crystal & theory & remark & energy of formation ΔEf [eV per atom] \\
\hline
glassy 70.1ZnO–29.9B₂O₃ (mol%) & ML-r2SCAN+rVV10 & a learned potential made the glass & -2.08 \\
glassy 59.2ZrO₂–21.1Al₂O₃–19.7Sc₂O₃ (mol%) & ML-r2SCAN+rVV10 & a learned potential made the glass & -3.58 \\
glassy Ag₄₂S₃₄Se₂₄ & ML-r2SCAN+rVV10 & a learned potential made the glass & 0.01 \\
glassy Ge₃₆Se₂₈Te₃₆ & ML-r2SCAN+rVV10 & a learned potential made the glass & -0.05 \\
glassy Fe₅₇P₂₅B₁₈ & ML-r2SCAN meta-GGA & a learned potential made the glass & -0.07 \\
glassy Hf₀.₆₅Y₀.₂₈La₀.₀₇O₁.₂₃₈N₀.₃₉₁ & ML-r2SCAN+rVV10 & a learned potential made the glass & -3.26 \\
glassy As₉Te₉₁ & ML-r2SCAN+rVV10 & a learned potential made the glass & 0.14 \\
glassy Si₅₀W₂₃C₁₈H₉ (2.375 g/cm3) & ML-r2SCAN+rVV10 & a learned potential made the glass & 0.22 \\